Rough figures, taken from calculations and perturbed at random.

System: Si-site Sn at the junction of amorphous Zr₀.₅₀Si₀.₅₀ with Si (sample no. 2, layer 2, site no. 2, local environment: 1 Zr, 4 Si); functional: approximate r2SCAN (VASP, relaxed, force limit: 0.01); segregation energy relative to the bulk: -0.5 eV.
If you need the segregation energy relative to the bulk for an amorphous Ti₀.₅₀Si₀.₅₀ contact on Si (sample 17) with As at void site 3 of the film, next to 4 Ti and 4 Si atoms, approximate r2SCAN (Ansatz, on VASP's structure) gives about -0.1 eV.
[approximate r2SCAN (VASP, relaxed)] The segregation energy relative to the bulk for sample 1 of the contact of amorphous Ti₀.₆₂(Si,Ge)0.38 on Si₀.₅Ge₀.₅ with Ge replaced by B at plane 2, site 3 (2 Ge and 2 Si neighbours) is 0.47 eV.
The predicted segregation energy relative to the bulk for As_Ge at the a-Ti₀.₅₀Ge₀.₅₀/Ge contact (plane 3, site 1, 4 Ge neighbours, sample 2), using approximate r2SCAN (VASP, unrelaxed, k points: 8), is -0.49 eV.
For reference, the approximate r2SCAN (VASP, relaxed) segregation energy relative to the bulk for the arsenic impurity occupying germanium site 5 in plane 3, surrounded by 2 Ge and 2 Si, at an amorphous Ti₀.₅₀(Si,Ge)0.50 contact on Si₀.₅Ge₀.₅ (wide sample 7) is about -0.71 eV.
Approximate r2SCAN (VASP, relaxed, force limit: 0.01, spin orbit: False) puts the segregation energy relative to the bulk for Si-site Sb at the junction of amorphous Ti₀.₆₂Si₀.₃₈ with Si (sample no. 2, layer 1, site no. 3, local environment: 4 Ti, 3 Si) at about -0.33 eV.
Note on P for Si in plane 1 (site 6, with 4 Ti and 3 Si as neighbours) at a contact of amorphous Ti0.50Si0.50 on Si, wide sample 4: segregation energy relative to the bulk with approximate HSE06 (VASP, unrelaxed) is -0.8 eV.
Next is Si-site S at the junction of amorphous Ti₀.₅₀Si₀.₅₀ with Si (sample no. 11, layer 2, site no. 3, local environment: 3 Ti, 3 Si), where approximate r2SCAN (Ansatz, on VASP's structure, force limit: 0.01) puts the segregation energy relative to the bulk at -2.36 eV.
Our approximate r2SCAN (VASP, unrelaxed) estimate of the segregation energy relative to the bulk for substitutional Sn on Si site 1 (3 Ti, 2 Ge and 1 Si neighbors) in plane 1 of the amorphous Ti₀.₆₂(Si,Ge)0.38/Si₀.₅Ge₀.₅ interface (sample 3) is -0.1 eV.
With the approximate HSE06 with spin–orbit coupling functional, the segregation energy relative to the bulk for B for Ge in the film (site 3, with 4 Ti and 3 Si as neighbours) at a contact of amorphous Ti0.50(Si,Ge)0.50 on Si0.5Ge0.5, wide sample 3 works out to about -1.24 eV.
Evaluating the segregation energy relative to the bulk for C for Ge in plane 4 (site 3, with 2 Ge and 2 Si as neighbours) at a contact of amorphous Ti0.50(Si,Ge)0.50 on Si0.5Ge0.5, sample 1 with approximate HSE06 with spin–orbit coupling gives about 0.08 eV.
For Al_Si at the a-Ti₀.₅₀Si₀.₅₀/Si contact (plane 3, site 1, 4 Si neighbours, sample 11), the segregation energy relative to the bulk at the approximate r2SCAN (VASP, relaxed) level of theory is -0.48 eV.
